Estimated by a model fitted to DFT

| compound | method | remark | result |
|---|---|---|---|
| dizirconium silicide (211)/tantalum nitride (101̄1) (P6̄2m) junction | surrogate r2SCAN+rVV10 | - | work of separation per unit area 3.9 J m-2 |
| P4/nmm Ta2Se(001) on P63/mmc Hf2S(10-12) | surrogate r2SCAN+rVV10 | - | work of separation per unit area 1.94 J m-2 |
| titanium aluminum carbide 312 (0001)/AlB2-type yttrium disilicide (112̄0) junction | surrogate r2SCAN+rVV10 | - | work of separation per unit area 3.13 J m-2 |
| ditungsten boride (101)/palladium(100) junction | surrogate r2SCAN+rVV10 | - | work of separation per unit area 5.14 J m-2 |
| P63/mmc Hf(0001) on Fd-3m LuIr2(100) | surrogate r2SCAN+rVV10 | - | work of separation per unit area 4.7 J m-2 |
| Pnma TiSi(001) on R-3 MgPSe3(0001) | surrogate r2SCAN+rVV10 | this method failed a lab check: work of separation | work of separation per unit area 0.73 J m-2 |
| bcc tungsten(110)/ZrGeTe₄(010) junction | surrogate r2SCAN+rVV10 | this method failed a lab check: work of separation | work of separation per unit area 1.78 J m-2 |
| CuMnAs(001)/ditantalum boride (001) junction | surrogate r2SCAN+rVV10 | - | work of separation per unit area 4.42 J m-2 |
| holmium arsenide (100)/sodium bromide (100) junction | surrogate r2SCAN+rVV10 | this method failed a lab check: work of separation | work of separation per unit area 0.8 J m-2 |
| copper(I) chloride (110)/AgScO₂(0001) junction | surrogate r2SCAN+rVV10 | - | work of separation per unit area 0.75 J m-2 |
| gold(001) in contact with tugarinovite-structured molybdenum dioxide (1̄01) | surrogate r2SCAN+rVV10 | this method has passed no lab check, and failed one on pairs that react | interface separation energy 0.63 J m-2 |
| PtAl(110)/gold(111) junction | surrogate r2SCAN+rVV10 | - | work of separation per unit area 2.63 J m-2 |